Pnma NiGe(101) on F-43m BP(110) | ML-r²SCAN+rVV10 | interface dipole -0.6 eV